Within ML-r²SCAN, La6W5Au (space group Immm) is found to have a lowest bulk plasmon energy of 12.0 eV.
Within ML-r²SCAN, Pt2ScO6 (space group P-31m) is found to have a lowest bulk plasmon energy of 2.4 eV.
Y4Co7Sn6 (space group Im-3m) was studied in ML-r²SCAN, where its lowest bulk plasmon energy equals 15.1 eV.
Within ML-r²SCAN, SrF4P3 (space group P4/mmm) is found to have a lowest bulk plasmon energy of 1.7 eV.